Machine-learning estimates, not calculations

With ML-predicted HSE06, we obtain for Sc substituting for Si with N at an interstitial site as its nearest neighbour in 4H-SiC (remark: shallow levels aren't counted) an energy of the +2/+1 transition above the valence band top of 0.12 eV. With surrogate HSE06, we obtain for a nearest-neighbor pair of zinc at a silicon site and a Si_N substitution in β-Si3N4 an energy lowering upon pairing, Si_N(+2) + Zn_Si(0) + h⁺ → Si_N–Zn_Si(+3) of 7.02 eV. Calculations on Si at a site normally held by La as a nearest neighbour of B substituting for La in hexagonal La2O3 (space group P-3m1) with surrogate HSE06 yield a binding energy (positive if they attract) (Fermi level at the conduction band's bottom) of 0.65 eV. With estimated HSE06, we obtain for molybdenum substituting for zirconium beside lutetium on the zirconium site in monoclinic ZrO2 (remark: shallow levels aren't counted) a location of ε(+1/0) above the valence band edge of 2.93 eV. Calculations on interstitial H next to interstitial N in anatase TiO2 with surrogate HSE06 (remark: shallow levels aren't counted) yield a thermodynamic +2/0 level above the valence band of 2.28 eV. Calculations on migration of interstitial Fe in HfO2 (space group Pca21) (polar orthorhombic, charge 0) with ML-HSE06 yield an activation energy for migration of 1.51 eV. With estimated r2SCAN, we obtain for the Ag interstitial in charge state +2 in Sc2O3 (bixbyite) a long-range migration barrier of 1.68 eV. With ML-estimated HSE06, we obtain for W on Y's site next to a vacancy of O in cubic Y2O3 (space group Ia-3) (remark: shallow levels aren't counted) a +5/+4 thermodynamic level (from VBM) of 1.65 eV. Calculations on N on O's site next to interstitial F in α-Al2O3 with ML-predicted HSE06 yield a binding energy (positive if they attract) (N_O(+2) + F_i(0) → N_O–F_i(+2)) of 2.74 eV. Calculations on Ta occupying one Al site immediately neighbouring Mn at a site normally held by Al in wurtzite AlN with estimated HSE06 yield a neutral complex dissociation energy of 3.08 eV. Calculations on a nearest-neighbor pair of Y on the Si site and C on the Si site in α-quartz SiO2 with ML-predicted HSE06 (remark: shallow levels aren't counted) yield a transition level above valence band (+1/0) of 1.06 eV. With surrogate HSE06, we obtain for Se(F) diffusing via V(F) in charge state 0 in CaF2 (fluorite-type) a kinetic barrier to long-range diffusion of 1.98 eV. With ML-estimated r2SCAN, we obtain for Si(Zn) diffusing via V(Zn) [0] in ZnSe (space group F-43m) (zinc-blende) a migration barrier of 1.93 eV. Calculations on the 1NN complex of one Co atom in an interstitial position with Mg at a site normally held by Ga in crystalline InGaZnO4, with Ga and Zn ordered in rows with ML-estimated HSE06 yield a pair binding energy at total charge 0 of 0.57 eV. With ML-HSE06, we obtain for silicon replacing a zirconium atom beside aluminum in place of one hafnium atom in Hf0.5Zr0.5O2 in hafnia's polar orthorhombic form, with Hf and Zr in alternate (001) planes an equilibrium binding energy at the conduction band's bottom of 0.1 eV. Calculations on one F atom in place of a host O atom adjacent to Be at a site normally held by Si in zircon (ZrSiO4) with estimated HSE06 yield a binding energy (positive if they attract) (Be_Si(-1) + F_O(+1) → Be_Si–F_O(0)) of 1.44 eV. With estimated r2SCAN, we obtain for La migration by the interstitial mechanism in GaSb (space group F-43m) (zinc-blende, charge +3) a rate-limiting migration barrier of 1.29 eV. With ML-predicted HSE06, we obtain for a complex of a tin atom occupying a tungsten site and an extra, interstitial nickel atom in 2H-WS2 (space group P63/mmc) a neutral binding energy of 1.24 eV. With ML-predicted HSE06, we obtain for the 1NN complex of Mn substituting for Ga with Fe at a site normally held by Ga in wurtzite GaN (remark: shallow levels aren't counted) a ε(0/-1) above the valence band maximum of 1.59 eV. Calculations on Ga occupying one Si site with an interstitial Li atom as its nearest neighbour in SiGe, ordered as zinc blende (the real alloy is random) with ML-predicted HSE06 yield a binding energy (positive if they attract) (Ga_Si(-1) + Li_i(+1) → Ga_Si–Li_i(0)) of 0.43 eV. Calculations on interstitial Ni beside Si replacing a C atom in diamond with ML-predicted HSE06 yield a binding energy (positive if they attract) (Si_C(0) + Ni_i(0) → Si_C–Ni_i(0)) of 0.25 eV. With estimated HSE06, we obtain for the C_As-Na_Ga pair in zinc-blende GaAs (space group F-43m) (remark: shallow levels aren't counted) a -2/-3 thermodynamic level below the CBM of 0.52 eV. With estimated HSE06, we obtain for interstitial carbon beside a vacancy on the silicon site in silicon (remark: shallow levels aren't counted) a depth of the 0/-1 level below the CBM of 0.21 eV. With surrogate HSE06, we obtain for Fe on Be's site next to Ti on Be's site in wurtzite BeO a binding energy with pair and constituents neutral of 0.73 eV.